Machine-learning estimates, not calculations

estimated r²SCAN+rVV10 predicts that NiSb(10-11) (P63/mmc) grown on CsCl(110) (Pm-3m) (remark: this method failed a lab check: work of separation) has a work of separation of 0.59 J/m^2. estimated r²SCAN+rVV10 gives AlO2H(100) (Pnma) grown on AuBr(001) (P42/ncm) a work of separation of 0.23 J/m^2. estimated r²SCAN+rVV10 predicts that Pa-3 PdAs2(111) on Pm-3m YAg(111) has a work of separation of 3.56 J/m^2. estimated r²SCAN+rVV10 gives AuSn(10-10) (P63/mmc) grown on YH2(111) (Fm-3m) a work of separation of 1.34 J/m^2. estimated r²SCAN+rVV10 predicts that MnSb(10-10) (P63/mmc) grown on AlGaAs2(100) (P-4m2) [zincblende (110)] (remark: this method failed a lab check: work of separation) has a work of separation of 1.46 J/m^2. estimated r²SCAN+rVV10 gives MoO2(101) (P42/mnm) grown on CsO(011) (Immm) (remark: this method failed a lab check: work of separation) a work of separation of 0.54 J/m^2. estimated r²SCAN+rVV10 predicts that CoSi2(110) (Fm-3m) grown on MnIr(110) (P4/mmm) has a work of separation of 4.43 J/m^2. estimated r²SCAN+rVV10 predicts that Pb(100) (Fm-3m) grown on SiO2(001) (P43212) (remark: this method failed a lab check: work of separation) has a work of separation of 1.28 J/m^2. estimated r²SCAN+rVV10 predicts that Zr3AlN(001) (Cmcm) grown on CaMg2As2(10-11) (P-3m1) (remark: this method failed a lab check: work of separation) has a work of separation of 1.39 J/m^2. estimated r²SCAN+rVV10 predicts that ZrSi2(010) (Cmcm) grown on NaCl(100) (Fm-3m) (remark: this method failed a lab check: work of separation) has a work of separation of 0.57 J/m^2. estimated r²SCAN+rVV10 gives CuGaSe2(110) (I-42d) grown on NdRhO3(100) (Pnma) a work of separation of 1.36 J/m^2. estimated r²SCAN+rVV10 predicts that Ir3Si4(100) (Pnma) grown on CuBr(100) (F-43m) (remark: this method failed a lab check: work of separation) has a work of separation of 1.36 J/m^2. estimated r²SCAN+rVV10 gives Fm-3m Pt(100) on Im-3m Nb(100) a work of separation of 5.63 J/m^2. estimated r²SCAN+rVV10 gives Fm-3m Au(110) on Pm-3m SrHg(110) a work of separation of 2.53 J/m^2. estimated r²SCAN+rVV10 predicts that Ru7B3(0001) (P63mc) grown on Rh(111) (Fm-3m) has a work of separation of 4.92 J/m^2. estimated r²SCAN+rVV10 gives WSi2(001) (I4/mmm) grown on AlSb(110) (F-43m) (remark: this method failed a lab check: work of separation) a work of separation of 1.55 J/m^2. estimated r²SCAN+rVV10 predicts that SrS(100) (Fm-3m) grown on Sb2Te3(0001) (R-3m) has a work of separation of 0.33 J/m^2. estimated r²SCAN+rVV10 predicts that YAg(100) (Pm-3m) grown on TiS3(001) (P21/m) (remark: this method failed a lab check: work of separation) has a work of separation of 3.9 J/m^2. estimated r²SCAN+rVV10 predicts that Fm-3m ZrO2(111) on P63mc InN(11-20) has a work of separation of 1.14 J/m^2. estimated r²SCAN+rVV10 gives Co2MnSi(110) (Fm-3m) grown on CaSnO3(10-14) (R-3) (remark: this method failed a lab check: work of separation) a work of separation of 1.65 J/m^2. estimated r²SCAN+rVV10 predicts that F-43m SiC(111)B on P-3m1 MgBe2N2(0001) has a work of separation of 2.43 J/m^2. estimated r²SCAN+rVV10 gives Im-3m W(100) on Fm-3m Mg2Si(111) (remark: this method failed a lab check: work of separation) a work of separation of 3.23 J/m^2. estimated r²SCAN+rVV10 gives Fe3Al(100) (Fm-3m) grown on CoSi(100) (P213) a work of separation of 4.07 J/m^2. estimated r²SCAN+rVV10 gives Imm2 Cu2SnTe3(010) on P6222 NbSi2(0001) a work of separation of 1.56 J/m^2.